1. glassy MgYBON (35.4 at.% Mg, 12.8 at.% Y, 3.1 at.% B, 27.2 at.% O and 21.4 at.% N): ML-DFT-r2SCAN (remark: a learned potential made the glass) static dielectric constant 14
2. Zr2HfSi2 (P4/mbm), (221) surface: ML-DFT-r2SCAN surface energy 2.2 J/m²
3. interface between crystalline HfIrN2 and HfO2: ML-DFT-r2SCAN (remark: a learned potential made the glass) unrelaxed work of separation 1.9 J/m²
4. PbTi0.25Ge0.75O3/PbSn0.5Ti0.5O3 heterojunction, strained to NaSbO3 (001): an ML model of a dielectric-dependent hybrid + SOC (remark: this method failed a lab check) electron barrier from the first layer into the second 0.4 eV
5. Ta3Al3Sn3As2PbO24 (No. 2): ML-DFT-HSE06 estimated band gap 4.2 eV
6. BaBiSbO6 (No. 163), Bi-site Sn: ML-r²SCAN with HSE06 band edges (remark: further charges may be stable) transition level above valence band (0/-1) 1.7 eV
7. LaMg2 (No. 194), Mg hopping between interstitial positions, path: the easiest: ML-r²SCAN on a learned potential's paths migration barrier 0.2 eV
8. glassy SiNbON (34.6 at.% Si, 3.8 at.% Nb, 27.1 at.% O and 34.5 at.% N): ML-DFT-r2SCAN (remark: a learned potential made the glass) static dielectric constant 8
9. Sr3Y4O9 (No. 146): ML-DFT-HSE06 electronic permittivity 3.5
10. CaCu(PO4)F (P212121), at 300 K: ML-DFT-r2SCAN isotopically pure lattice thermal conductivity 1.8 W/(m K)
11. Ag6Zn5(100) (No. 12): an ML model of the study of adsorption in HSE06+D4 (starting from r²SCAN+rVV10's structures) adsorption energy of CO by HSE06+D4 -0.3 eV
12. amorphous Ta0.5Tb0.5O1.71N0.19 on GaN: ML-r²SCAN with hybrid band edges (remark: a learned potential made the glass; this method failed a lab check; 4f levels left out) electron barrier 1.4 eV
13. Im-3m Ta(100) on P-42m AgIn5Se8(001): ML-r²SCAN+rVV10 (remark: this method failed a lab check) work of separation 3.1 J/m²
14. Ba2MoN3 (Cmce), (010) surface: ML-BEEF-vdW, on RPBE's structures adsorption energy of H by BEEF-vdW -0.4 eV
15. AlAsSb (Sb fraction 0.4375)/In0.5Ga0.5As0.5Sb0.5 heterojunction, strained to GaAs (001): ML-HSE06 + SOC (remark: this method failed a lab check) hole barrier from the first layer into the second -0.7 eV
16. CuAl5Se8 (No. 5): ML-r²SCAN+rVV10 bulk modulus 49 GPa
17. TbGeSe3(001) (No. 14): ML-DFT-r2SCAN surface energy 0.4 J/m²
18. 2L-ZnIn2Se4: ML-r²SCAN+rVV10 (remark: this method failed a lab check) work of separation 0.34 J/m²
19. HgMoAs2Se2 (No. 156): ML-r²SCAN+rVV10 formation energy -0.3 eV per atom
20. hexagonal SrP(10-10)/orthorhombic DyCl3(010) heterointerface: ML-r²SCAN+rVV10 with HSE06 band edges (remark: 4f levels left out) valence offset (film less substrate) 4.1 eV
21. GeSiB2P4O13 (No. 1): ML-DFT-HSE06 (remark: without LO-TO splitting) highest zone-center phonon 1408 cm⁻¹
22. Y2MgSe4 (Fd-3m), Zr on Mg's site: ML-DFT-HSE06 (remark: further charges may be stable) transition level above valence band (0/-1) 2.5 eV
23. Rb3ZnInCl6 (No. 18): ML-r²SCAN and r²SCAN+rVV10 electronic permittivity 2.9
24. As4S5 (tetraarsenic pentasulfide) (No. 11), interstitial H: an ML model of the study of a defect (r²SCAN+rVV10, against HSE06's band edges) (remark: further charges may be stable) defect's formation energy in mid-gap, under the growth that favours it 1.4 eV